Machine-learning estimates, not calculations

1. hafnium triselenide (001) (P2_1/m)/cesium hydride (100) (Fm-3m) interface: ML-r2SCAN+rVV10 ideal work of separation 0.3 J/m^2
2. nickel monoboride (110) (Cmcm)/strontium titanate (100) (Pm-3m) interface: ML-r2SCAN+rVV10 (remark: this method failed a lab check: work of separation) ideal work of separation 1.67 J/m^2
3. LaMg3(110) (Fm-3m)/cadmium selenide (110) (F-43m) interface: ML-r2SCAN+rVV10 (remark: this method failed a lab check: work of separation) ideal work of separation 1.37 J/m^2
4. yttrium monoselenide (100) (Fm-3m)/niobium iron antimonide (110) (F-43m) interface: ML-r2SCAN+rVV10 (remark: this method failed a lab check: work of separation) ideal work of separation 1.85 J/m^2
5. lanthanum gallate (100) (orthorhombic perovskite structure)–CuZn(110) interface: ML-r2SCAN+rVV10 (remark: this method failed a lab check: a work of adhesion's change between two substrates) ideal work of separation 1.11 J/m^2
6. Im-3m Ta(110) on Fm-3m NaI(100): ML-r2SCAN+rVV10 (remark: this method failed a lab check: work of separation) ideal work of separation 0.51 J/m^2
7. Ti5Si4(100) (P4_12_12)/Mo3Ga(111) (Pm-3n) interface: ML-r2SCAN+rVV10 ideal work of separation 4.57 J/m^2
8. BaPd(010) (Cmcm)/Ti9Se2(100) (Pbam) interface: ML-r2SCAN+rVV10 ideal work of separation 1.8 J/m^2
9. zinc gallium selenide (100) (I-4)/cadmium cyanamide (01-12) (R-3m) interface: ML-r2SCAN+rVV10 ideal work of separation 0.24 J/m^2
10. Fm-3m TaN(100) on I4/mcm Fe2B(001): ML-r2SCAN+rVV10 ideal work of separation 3.12 J/m^2
11. I4/mcm Co2B(110) on Pnna GeAsSe(001): ML-r2SCAN+rVV10 (remark: this method failed a lab check: work of separation) ideal work of separation 1.85 J/m^2
12. zirconium diboride (11-20) (P6/mmm)/Cr5B3(001) (I4/mcm) interface: ML-r2SCAN+rVV10 ideal work of separation 5.02 J/m^2
13. lanthanum(0001) (P6_3/mmc)/lanthanum oxide (0001) (P-3m1) interface: ML-r2SCAN+rVV10 (remark: this method failed a lab check: work of separation) ideal work of separation 1.43 J/m^2
14. ScPt(110) (Pm-3m)/YRh2(110) (Fd-3m) interface: ML-r2SCAN+rVV10 ideal work of separation 3.2 J/m^2
15. aluminum fluoride (11-20) (R-3c)/calcium sulfide (100) (Fm-3m) interface: ML-r2SCAN+rVV10 ideal work of separation 0.68 J/m^2
16. trimolybdenum silicide (110) (Pm-3n)/MnPd(001) (P4/mmm) interface: ML-r2SCAN+rVV10 ideal work of separation 4.46 J/m^2